Values estimated by a neural network for known or invented materials:

We ran ML-DFT-r2SCAN on monoclinic Sr2Ni5Si4 (space group C2/m, monoclinic) and found that its interband part of Im ε(ω) at a photon energy of 3 eV is 8.
We ran ML-DFT-r2SCAN on Ba5Pt2Ga (space group I4/mcm) and found that its interband part of Im ε(ω) at a photon energy of 3 eV is 6.5.
We ran ML-DFT-r2SCAN on orthorhombic La2MgPd3RuRh9 (space group Pmm2, orthorhombic) and found that its interband part of Im ε(ω) at a photon energy of 3 eV is 15.
When tetragonal Sc8Ge3Te2PSe2 (space group P4/mmm, tetragonal) is calculated with ML-r²SCAN+rVV10, the interband part of Im ε(ω) at a photon energy of 3 eV is 10.
We ran ML-DFT-r2SCAN on tetragonal Sr2Pt3AgSb4 (space group P-4m2, tetragonal) and found that its interband part of Im ε(ω) at a photon energy of 3 eV is 10.
We ran ML-DFT-r2SCAN on rhombohedral Ta2Mn3Ca (space group R3, rhombohedral) and found that its interband part of Im ε(ω) at a photon energy of 3 eV is 16.
We ran ML-DFT-r2SCAN on Y9Zr4Sc3In8Ag12 (space group P-1) and found that its interband part of Im ε(ω) at a photon energy of 3 eV is 11.
When tetragonal CoNi2Pt (space group P4/mmm, tetragonal) is calculated with ML-DFT-r2SCAN, the interband part of Im ε(ω) at a photon energy of 3 eV is 13.
We ran ML-r²SCAN+rVV10 on rhombohedral P8Se3 (space group R-3m, rhombohedral) and found that its interband part of Im ε(ω) at a photon energy of 3 eV is 21.
When HfLaRh (space group I4mm) is calculated with ML-DFT-r2SCAN, the interband part of Im ε(ω) at a photon energy of 3 eV is 14.
We ran ML-DFT-r2SCAN on Fe8IrCu2 (space group Immm) and found that its interband part of Im ε(ω) at a photon energy of 3 eV is 15.
We ran ML-DFT-r2SCAN on orthorhombic Y8Pu2Te3PCS5 (space group Aea2, orthorhombic) and found that its interband part of Im ε(ω) at a photon energy of 3 eV is 5.4.
When cubic LiRh2As (space group Fm-3m, cubic) is calculated with ML-DFT-r2SCAN, the interband part of Im ε(ω) at a photon energy of 3 eV is 14.
When monoclinic Sc3MgNi (space group P21/m, monoclinic) is calculated with ML-DFT-r2SCAN, the interband part of Im ε(ω) at a photon energy of 3 eV is 10.
We ran ML-DFT-r2SCAN on rhombohedral Sc8GeS4Se3 (space group R-3m, rhombohedral) and found that its interband part of Im ε(ω) at a photon energy of 3 eV is 5.2.
When orthorhombic Zr6Os5Pt (space group Immm, orthorhombic) is calculated with ML-DFT-r2SCAN, the interband part of Im ε(ω) at a photon energy of 3 eV is 18.
We ran ML-DFT-r2SCAN on Y2Pd2Sn (space group C2/c) and found that its interband part of Im ε(ω) at a photon energy of 3 eV is 10.
When hexagonal PrCuP (space group P63/mmc, hexagonal) is calculated with ML-DFT-r2SCAN, the interband part of Im ε(ω) at a photon energy of 3 eV is 10.
We ran ML-DFT-r2SCAN on Ba2Sm6MgAl9 (space group R-3m) and found that its interband part of Im ε(ω) at a photon energy of 3 eV is 14.
When monoclinic Ca2Rh2ZnSn3 (space group Cm, monoclinic) is calculated with ML-DFT-r2SCAN, the interband part of Im ε(ω) at a photon energy of 3 eV is 11.
We ran ML-DFT-r2SCAN on orthorhombic Sc2PdP3 (space group Fmmm, orthorhombic) and found that its interband part of Im ε(ω) at a photon energy of 3 eV is 15.
We ran ML-DFT-r2SCAN on α-TiCu4 and found that its interband part of Im ε(ω) at a photon energy of 3 eV is 17.
When orthorhombic Ga2CoCu2Sn12 (space group Cmmm, orthorhombic) is calculated with ML-DFT-r2SCAN, the interband part of Im ε(ω) at a photon energy of 3 eV is 14.
When tetragonal La4Y6Ru5Pt15 (space group P4/mcc, tetragonal) is calculated with ML-DFT-r2SCAN, the interband part of Im ε(ω) at a photon energy of 3 eV is 14.